Rough figures, taken from calculations and perturbed at random.

The approximate r2SCAN meta-GGA number for the 3D migration barrier of interstitial Ni diffusion in In2O3 (Ia-3, #206, bixbyite, charge state +2, unpaired electrons: 2) is about 1.14 eV.
The approximate HSE06 hybrid DFT value of the 3D migration barrier for interstitial Ru diffusion in SiC (F-43m, #216, 3C, charge state +2) is 3.69 eV.
We report the approximate HSE06 hybrid DFT migration barrier height along [0 0 1] for interstitial Be diffusion in Si3N4 (P63/m, #176, β-phase, charge state +2) as 0.1 eV.
For migration of the Zn_Cd–V_Cd pair in CdTe (charge state -2), the 3D migration barrier expected from approximate r2SCAN meta-GGA is about 1.09 eV.
The value we adopt for the approximate HSE06 hybrid DFT migration energy in the (0 0 1) plane of interstitial Na diffusion in La2O3 (P-3m1, #164, hexagonal, charge state +1) is about 1.67 eV.
The 3D migration barrier obtained with approximate r2SCAN meta-GGA for migration of the Zr_Ti–V_Ti pair in TiN is about 4.17 eV.
Q: What is the approximate r2SCAN meta-GGA 3D migration barrier for Nb migration by the vacancy mechanism in Co (P63/mmc, hcp, on Co's site, paired with a vacancy of Co)? A: 1.40 eV.
With the approximate HSE06 hybrid DFT functional, the migration barrier height along [1 0 1] for interstitial W diffusion in ZrO2 (P21/c, #14, monoclinic, charge state +6) (remark: r2SCAN's barrier changed by -0.81 eV from the smaller supercell to the larger, so it may not be converged in the cell's size; The r2SCAN search in 96 sites also met a path whose top is at only about 2.0 eV) works out to about 2.0 eV.
Question: For interstitial Sn diffusion in Si (charge state 0) (remark: In r2SCAN a form with the displaced host atom further from the guest, or the host further rearranged, lies up to 0.1 eV below the lowest compact form), what is the 3D migration barrier in approximate r2SCAN meta-GGA? Answer: 1.0 eV.
The approximate r2SCAN meta-GGA result for the 3D migration barrier of migration of the Si_Mo–V_Mo pair in Mo is 1.27 eV.
Using approximate r2SCAN meta-GGA, we find that the 3D migration barrier for In migration by the interstitial mechanism in ZnS (F-43m, zinc-blende, charge +3) (remark: In r2SCAN a form with the displaced host atom further from the guest, or the host further rearranged, lies up to 0.3 eV below the lowest compact form) is about 1.4 eV.
